# Output of a DFT surrogate

Within ML-r2SCAN, the (110) facet of Zn7In8Al8SnO32 in Fmm2, orthorhombic is found to have a surface energy per unit area of 1.09 J/m^2.

monolayer SnS on NbSe2 was studied in ML-r²SCAN+rVV10 with HSE06 band edges (remark: this method failed a lab check), where its Schottky barrier Φn equals 1.87 eV.

Within ML-r²SCAN+rVV10, HfSe in P4_2/mnm, tetragonal is found to have a B0 of 118 GPa.

C2H4ONF in P-1, triclinic was studied in ML-r²SCAN+rVV10, where its rigidity modulus equals 6.9 GPa.